Y$_{3}$O$_{6}$B (Cmc2$_{1}$), Y/B site exchange, charge: 0 | ML-r2SCAN | formation energy of a close antisite pair: 3.93 eV
Nb$_{3}$TaGa$_{2}$O$_{12}$ (C2/m), O monovacancy, in the growth that favours it most | ML-r2SCAN with HSE06 band edges (remark: further charges may be stable) | ΔH$_{f}$ (E$_{F}$ = E$_{VBM}$ + E$_{g}$/2): 1.92 eV
fresnoite-type Na$_{2}$VO$_{8}$P$_{2}$ | ML-r2SCAN+U | effective mass (holes): 12.5 m_0
CoTl$_{2}$AlNaF$_{8}$ (Fm-3m) | ML-r2SCAN+U | electron band mass: 6.5 m_0
PdCr$_{2}$Ta(410) (Fm-3m) | ML-r2SCAN | WF: 4.09 eV
Cs2PbF6 (Fm-3m), at 300 K | ML-r2SCAN+rVV10 | isotope-pure lattice thermal conductivity (LTC): 0.71 W/(m·K)
melt-quenched amorphous TiH (atomic ratio Ti:H = 71:29) | ML-r2SCAN+rVV10 (remark: a learned potential made the glass) | Young's modulus E: 105 GPa
amorphous Ga36Ta34Sr22La8 oxide | ML-r2SCAN+rVV10 (remark: a learned potential made the glass) | energy of formation from the elements: -2.85 eV/atom
orthorhombic LaGaO$_{3}$(100)/tetragonal YPO$_{4}$(110) | ML-r2SCAN+rVV10 with HSE06 band edges | VBO (LaGaO$_{3}$ relative to YPO$_{4}$): 0.67 eV
melt-quenched amorphous SbTeS (atomic ratio Sb:Te:S = 42:28:30) | ML-r2SCAN+rVV10 (remark: a learned potential made the glass) | energy of formation from the elements: -0.10 eV/atom
CdMg$_{2}$TeS$_{2}$ (Cmc2$_{1}$), migration of the Cd interstitial, ion charge: 2, path: the easiest | ML-r2SCAN on a learned potential's paths | migration barrier E$_{m}$: 0.45 eV
Ru$_{3}$Nb on top of ZrO$_{2}$ | ML-r2SCAN (remark: a learned potential made the glass) | unrelaxed work of separation: 2.59 J m-2